Machine-learning estimates, not calculations

diamond (C), Al_C–La_C pair by ML-predicted HSE06 (remark: shallow levels aren't counted) → ε(1+/0) − Ev 1.39 eV
monoclinic O₂Zr, Cl_O–Crᵢ pair by ML-predicted HSE06 → complex binding energy (Cl_O¹⁺ + Crᵢ⁰ ⇌ (Cl_O-Crᵢ)¹⁺, energy released on pairing) 0.27 eV
low quartz (O₂Si), substitutional Ge on the Si site next to a vanadium interstitial defect by surrogate HSE06 → complex binding energy (neutral pair from neutral constituents, energy released on pairing) 1.18 eV
CaF2 (Fm-3m), Sb migration by the interstitial mechanism, fluorite-type, charge +1 by estimated HSE06 → migration barrier 1.21 eV
SZn (No. 216), diffusion of interstitial Be, zinc-blende, doubly positive by ML-estimated r²SCAN → migration barrier 0.8 eV
BeO (No. 186), diffusion of interstitial Br, wurtzite, singly negative by ML-predicted HSE06 → migration barrier 1.78 eV
β-Ga₂O₃, F_O–Re_Ga pair by estimated HSE06 (remark: shallow levels aren't counted) → ε(4+/3+) − Ev 1.17 eV
α-OSn, Na_Sn–Si_Sn pair by ML-estimated HSE06 (remark: shallow levels aren't counted) → ε(0/1-) − Ev 0.1 eV
cubic O₃Y₂ (No. 206), Al_Y–Mo_Y pair by surrogate HSE06 → complex binding energy (Al_Y⁰ + Mo_Y¹⁺ ⇌ (Al_Y-Mo_Y)¹⁺, energy released on pairing) 0.39 eV
zinc-blende SiGe (F-43m), Bi on Ge's site next to Sn on Si's site, an ordered alloy by surrogate HSE06 → complex binding energy (Bi_Ge¹⁺ + Sn_Si⁰ ⇌ (Bi_Ge-Sn_Si)¹⁺, energy released on pairing) -0.03 eV
diamond cubic Si (Fd-3m), Pd on Si's site next to a vacancy of Si by estimated HSE06 → complex binding energy (EF at the CBM, energy released on pairing) 2.95 eV
α-Al₂O₃ (No. 167), Sc_Al–Vac_Al pair by estimated HSE06 (remark: shallow levels aren't counted) → ε(0/1-) − Ev 1.41 eV